As₂OS₂(001) slab (No. 129)
functional: ML-r²SCAN+rVV10
valence band maximum below the vacuum level: 5.05 eV

RbLiTiSe3 (C2/c), (11-2) surface
functional: ML-r2SCAN
valence band maximum below the vacuum level: 5.25 eV

GeHo₂O₅(010) slab (No. 14)
functional: ML-r²SCAN+rVV10
remark: 4f levels left out
valence band maximum below the vacuum level: 6.92 eV

As₂CaTh(101̄4) slab (No. 166)
functional: ML-r2SCAN
valence band maximum below the vacuum level: 4.19 eV

GeMg₃Mn₂Nd₆O₁₈(110) slab (No. 78)
functional: ML-r2SCAN
remark: 4f levels left out
valence band maximum below the vacuum level: 4.56 eV

Au₂BaS₄Si(011) slab (No. 23)
functional: ML-r2SCAN
valence band maximum below the vacuum level: 5.08 eV

ZrGeF6 (Cc), (010) surface
functional: ML-r2SCAN
valence band maximum below the vacuum level: 8.28 eV

CdHfSnS4 (Imma), (121) surface
functional: ML-r²SCAN+rVV10
valence band maximum below the vacuum level: 5.25 eV